# ML estimates

At the ML-r2SCAN+U level, rhombohedral WC$_{4}$O$_{7}$F$_{4}$ (R3) shows a κ$_{L}$,min of 0.553 W/mK.

At the ML-r2SCAN level, Ga4Fe5Cu9Si (P4/mmm) shows an elastic tensor component C$_{13}$ of 134 GPa.